Q: What does ML-DFT-r2SCAN give for Sr3TeO6 (R-3c) (temperature: 300)?
A: The direction-averaged phonon thermal conductivity of the isotopically pure crystal at 300 K from the Boltzmann transport equation with r2SCAN is 2.9 W/m·K.

Q: What does ML-DFT-r2SCAN give for the (001) surface plane of Zn2I5Cl (P2_1/m)?
A: The specific surface energy is 0.0 J/m^2.